formula, symmetry, case, method, surface energy [J/m^2]
rhombohedral Sc8Ge3Te4Se, "R-3m, rhombohedral", (10-14)-oriented surface, ML-r2SCAN+rVV10, 0.8
rhombohedral YPoI, "R3m, rhombohedral", (11-20)-oriented surface, ML-r2SCAN+rVV10, 0.5
monoclinic In36GaSb35O, "Cm, monoclinic", (001)-oriented surface, ML-r²SCAN, 0.4
tetragonal PuPd8, "I4/mmm, tetragonal", (110)-oriented surface, ML-r²SCAN, 1.5